Estimated by a model fitted to DFT

Formula, Space group, System, Method, Remark, Transition level above valence band (-2/-3) [eV]
polar orthorhombic HfO2, -, 1NN complex of Al on the Hf sublattice with one Mo atom in place of a host Hf atom, ML-estimated HSE06, shallow levels aren't counted, 5.29
HfZrO4, Pc, "W occupying one Zr site paired with a vacancy on the Zr sublattice at nearest-neighbour distance, an ordered alloy", ML-estimated HSE06, shallow levels aren't counted, 3.93